Machine-learning estimates, not calculations

crystal & method & remark & ideal work of separation [J/m²] \\
\hline
AgMg(110)–CaTiO$_{3}$(100) interface & ML-predicted r²SCAN+rVV10 & this method failed a lab check: a work of adhesion's change between two substrates & 1.05 \\
cubic IrAs$_{3}$(110) with an orthorhombic Nb$_{2}$B$_{3}$(010) overlayer & ML-predicted r²SCAN+rVV10 & this method failed a lab check: work of separation & 3.27 \\
Fd-3m Si(111) on P-3m1 Er2O2Se(01-11) & ML-predicted r²SCAN+rVV10 & - & 1.47 \\
cubic CuI(110) with a SnSe(100) (Pnma) overlayer & ML-predicted r²SCAN+rVV10 & - & 0.24 \\
cubic BaF$_{2}$(111) with a cubic Nb$_{3}$Au(111) overlayer & ML-predicted r²SCAN+rVV10 & this method failed a lab check: work of separation & 1.44 \\
tetragonal YSi$_{2}$(001) with a hexagonal VP(10$\bar{1}$0) overlayer & ML-predicted r²SCAN+rVV10 & - & 2.02 \\
Fm-3m Co(110) on Pca21 ZrO2(100) & ML-predicted r²SCAN+rVV10 & this method failed a lab check: work of separation & 1.59 \\
R32 Ni3S2(01-12) on Cmc21 Bi2GeO5(100) & ML-predicted r²SCAN+rVV10 & this method failed a lab check: work of separation & 1.4 \\